Neural-network predictions

We ran ML-r2SCAN+U on Sr₂CSb₂O₈ in R3̄c (absolute temperature 300 K) and found that its isotopically pure lattice thermal conductivity is 1.50 W/(m K).
When RbLi6BiO6 in R-3m (at 300 K) is calculated with ML-r²SCAN, the isotopically pure lattice thermal conductivity is 7.1 W/(m K).